Output of a DFT surrogate for possibly hypothetical materials:

Calculations on F14 Na3 Sc1 Sn1 Sr2 [P2/m, monoclinic] with ML-r2SCAN meta-GGA yield a highest phonon frequency of 592 cm-1.

With ML-r2SCAN meta-GGA, we obtain for Zr3RhBi [Cmcm] a highest phonon frequency of 226 cm-1.

With ML-r²SCAN+rVV10, we obtain for As2 Ga1 S6 Zn1 [P-1, triclinic] a highest phonon frequency of 421 cm-1.

With ML-r²SCAN+rVV10, we obtain for Ge3 Se11 Sr14 Te7 [Cm, monoclinic] a highest phonon frequency of 234 cm-1.

Calculations on B4 Ca1 Mo3 O12 [C2, monoclinic] with ML-r²SCAN+U yield a highest phonon frequency of 1427 cm-1.

With ML-r2SCAN meta-GGA, we obtain for Ga3 W1 [Pmmn, orthorhombic] a highest phonon frequency of 265 cm-1.

With ML-r2SCAN meta-GGA, we obtain for Ge2 Ni2 S1 Sc2 Ti8 [Cm, monoclinic] a highest phonon frequency of 365 cm-1.

Calculations on Ca2 S4 Sn1 [Pbam, orthorhombic] with ML-r²SCAN+rVV10 yield a highest phonon frequency of 356 cm-1.